{"compound": "LaYPdCu", "space_group": "Amm2", "method": "ML-r2SCAN meta-GGA", "Poisson coefficient": 0.368}
{"compound": "C14H11Mo4Cs", "space_group": "No. 15", "method": "ML-r2SCAN+rVV10", "Poisson coefficient": 0.283}